Zr2Pt2GaBi (No. 122), antimony incorporated on the bismuth sublattice (Sb_{Bi}) by ML-r2SCAN with HSE06 band edges (remark: further charges may be stable) -> acceptor ionization energy (0/1-) 1.2 eV
In3S4 (No. 166) by ML-r2SCAN+rVV10 (remark: without LO-TO splitting) -> top zone-centre optical mode 298 cm⁻¹
Sb20Te67Se13 glass (at.%) by ML-r2SCAN with HSE06's shift (remark: a learned potential made the glass; this method failed a lab check) -> predicted Tauc gap energy ET 0.6 eV
LaSmBi2O6 (No. 6) by ML-HSE06 hybrid DFT (remark: 4f levels left out) -> predicted energy gap 2.7 eV
LaCoPdP2 (P4/nmm) by ML-r2SCAN meta-GGA -> plasma frequency 3.5 eV
(111) TiAu2Sn surface (No. 225) by ML-DFT (PBEsol) -> WF 4.8 eV
Ti2Ir5Zn (Pbam) by ML-r2SCAN meta-GGA -> plasma frequency 3.5 eV
C5H3IOS (No. 14) by ML-r2SCAN+rVV10 -> hole effective mass 4 m_e
bismuth iridate (No. 4) by ML-r2SCAN meta-GGA -> shear modulus 73 GPa
NaMnSn2O6 (No. 15) by ML-r2SCAN meta-GGA -> enthalpy of formation -1.8 eV atom⁻¹
Bi3TeS5 (No. 160) by ML-r2SCAN+rVV10 -> compression modulus 34 GPa
Sr2MgB6O12 (Cmc21) by ML-r2SCAN meta-GGA -> enthalpy of formation -2.8 eV atom⁻¹